According to ML-HSE06, the (1-11) facet of triclinic MnZnP7 (manganese zinc phosphide) in P1 (from the bulk band edges) has an ionization energy of 5.65 eV.
According to ML-r2SCAN+rVV10 with HSE06 band edges, orthorhombic perovskite-structured CaZrO3(001) with a Ga(010) overlayer has a Schottky barrier to the conduction band of 1.61 eV.
At the ML-r²SCAN level, amorphous Fe60Zr24Si16 oxide (remark: a learned potential made the glass) shows a total dielectric constant (electronic + ionic) of 14.4.
At the ML-r2SCAN+rVV10 with HSE06 band edges level, Nb(110) on Pb-ended PbTiO3(100) (tetragonal perovskite structure) shows a Schottky barrier to the conduction band of 0.56 eV.